We used a machine-learned model to estimate what the named method would give for every value below; these are not calculations or measurements. Some random noise has been added.

With exchange and correlation described by ML-r²SCAN+rVV10, the relaxed work of separation for the interface between NiAl(110) and MnP-type NiSi(111) containing 4.4e14 boron atoms per square centimetre (remark: this method has passed no lab check, and failed one on pairs that react) is about 3.2 J/m².
Turning to Ag(001) on Ga₂O₃(100) (β-gallia type) with oxygen at 2.8 atoms per nm² where the two meet (remark: this method failed a lab check: a work of adhesion's change between two substrates), the ML-r²SCAN+rVV10 work of separation (relaxed separated slabs minus the joined interface, per unit area, with the impurity on its preferred side) amounts to about 0.98 J/m².
For the In(101)/Mn5Si3-type Ti₅Si₃(101̄0) interface with 8.8e14 atoms/cm² of carbon (remark: not checked against measurements), the relaxed adhesion energy (work per area to split the interface, minimized over which surface keeps the impurity) expected from ML-r2SCAN meta-GGA is 0.1 J/m².
Based on ML-r²SCAN+rVV10, the relaxed work of separation (impurity left on the energetically preferred surface) for the Bi(0001)/B-terminated CuAl2-type W₂B(001) interface after the addition of an amount of phosphorus equivalent to 1.43 ML (remark: this method has passed no lab check, and failed one on pairs that react) is estimated at 0.4 J/m².
With exchange and correlation described by ML-r²SCAN+rVV10, the impurity-modified work of separation for the Cu(001)-on-rutile-type MgF₂(110) interface carrying sulfur at a coverage of 0.31 ML (remark: this method failed a lab check: a work of adhesion's change between two substrates) is about 0.40 J/m².
For an overlayer of Ga(010) on FeSi-type CoSi(001) with boron impurities at 9.4e14 cm⁻² at the buried interface (remark: this method has passed no lab check, and failed one on pairs that react), the film-substrate work of separation (including relaxation, with the impurity remaining on the surface where it is more stable) at the ML-r²SCAN+rVV10 level of theory is 2.1 J/m².
For Sn(100) on FeB-type TiSi(001) with manganese at an areal density of 9.9 nm^-2 trapped beneath the film (remark: not checked against measurements), the work of separation expected from ML-r2SCAN meta-GGA is about 2.9 J/m².
For the Mo(110)/V-terminated cubic perovskite-type SrVO₃(001) stack with 5.7e14 chromium atoms per square centimetre between the layers (remark: not checked against measurements), we find the ML-r2SCAN meta-GGA work of separation (relaxed, with the impurity staying on whichever surface gives the lower energy) to be 2.7 J/m².
The table lists the ML-r2SCAN meta-GGA work of separation for Mo(110) on TaN-terminated ε-Fe2N-type Ta₂N(112̄1) with titanium at 0.88 monolayer coverage where the two meet (remark: not checked against measurements) as 4.3 J/m².
